In0.0625Ga0.9375As0.75P0.25/In0.0625Ga0.9375As0.8125P0.1875 on GaAs(001) was studied in ML-HSE06 + SOC, where its estimated first layer's gap equals 1.43 eV.